Rough figures, taken from calculations and perturbed at random

alpha-Al2O3 (R-3c), Ge on Al's site next to Ge on Al's site by approximate HSE06 (remark: some electrons of Ge_Al–Ge_Al(-4) may be the host's own; some electrons of Ge_Al(-3) may be the host's own) => binding energy Eb (energy cost of separating the pair) for Ge(Al) (q = -3) + Ge(Al) (q = -1) → (Ge(Al)-Ge(Al)) (q = -4) -0.67 eV
monoclinic HfO2 (P21/c), Lu–N complex (LuHf–NO) by approximate HSE06 (remark: the host may rearrange around Lu_Hf–N_O(+5); Lu_Hf–N_O(+5) may not be converged; N_O(+5) may not be converged) => binding energy Eb (energy cost of separating the pair) for Lu(Hf) (q = 0) + N(O) (q = +5) → (Lu(Hf)-N(O)) (q = +5) 1.25 eV
wurtzite GaN (P63mc), Ca–Mg complex (CaGa–MgGa) by approximate HSE06 (remark: the host may rearrange around Ca_Ga–Mg_Ga(+1)) => binding energy Eb (energy cost of separating the pair) for Fermi level at the valence band maximum 0.81 eV
diamond cubic Si (Fd-3m), In–Te complex (InSi–TeSi) by approximate HSE06 => binding energy Eb (energy cost of separating the pair) for In(Si) (q = -1) + Te(Si) (q = +2) → (In(Si)-Te(Si)) (q = +1) 1.11 eV